## LaY₃Cu₂Sn₂ (space group I4mm)
ML-r2SCAN results
plasma frequency: 2.11 eV

## GaPtSi₃ (space group I4mm)
ML-r2SCAN results
plasma frequency: 5.21 eV

## V₄ThN (space group P2₁/c)
ML-r2SCAN results
plasma frequency: 2.28 eV

## Fe₆AlGe (space group P4/mmm)
ML-r2SCAN results
plasma frequency: 5.26 eV

## In₃W₄N₆ (space group C2/m)
ML-r2SCAN results
plasma frequency: 3.32 eV

## SmErNpNi2 (space group Immm)
ML-r2SCAN results
plasma frequency: 2.36 eV

## Sr₄Zn₆F₁₉ (space group I23)
ML-r2SCAN results
plasma frequency: 1.81 eV

## Nb₃Co₈ReMo₂Rh (space group R3)
ML-r2SCAN results
plasma frequency: 2.26 eV

## MnVIn₃GaNi₂₆ (space group Imm2)
ML-r²SCAN, from the Fermi surface results
mean plasma frequency: 3.03 eV

## AuZn (space group P213)
ML-r2SCAN results
plasma energy in r2SCAN: 6.45 eV

## Ca6DyBi3Ir4Ru2O24 (space group P4/mmm)
ML-r2SCAN results
plasma frequency: 1.65 eV

## CuCo₂Se₄ (space group C2/m)
ML-r²SCAN+rVV10 results
plasma frequency: 2.93 eV

## La₃Zn₂PdAu₃ (space group P4mm)
ML-r2SCAN results
plasma frequency: 3.80 eV

## Ti₃Rh₃Ge₂Si (space group P-62m)
ML-r2SCAN results
plasma frequency: 2.59 eV

## Zr₁₀Sc₅Zn₆SnN₈ (space group C2/c)
ML-r2SCAN results
plasma frequency: 2.10 eV

## YbY₂Se₄ (space group Pnma)
ML-r²SCAN+rVV10 results
plasma frequency: 0.58 eV

## Hf₂Ru₅Si₃ (space group Cmc2₁)
ML-r2SCAN results
plasma frequency: 1.79 eV

## MnRhPtGa (space group I-4m2)
ML-r2SCAN results
plasma frequency: 3.27 eV

## Tm₂WRh₅B₂ (space group P-6m2)
ML-r2SCAN results
plasma frequency: 3.44 eV

## Zr₁₂Fe₁₅Co₂P₁₀ (space group P4/mcc)
ML-r2SCAN results
plasma frequency: 1.89 eV

## Ta6Mo5Au (space group Immm)
ML-r2SCAN results
plasma frequency: 4.32 eV

## MgCu5Ga8 (space group P-421m)
ML-r2SCAN results
plasma frequency: 5.37 eV

## Ba₂IrGa₂ (space group Pmmm)
ML-r²SCAN, from the Fermi surface results
mean plasma frequency: 2.94 eV

## Ti₁₂Cr₂Bi₆Mo₃W (space group P1)
ML-r2SCAN results
plasma frequency: 1.53 eV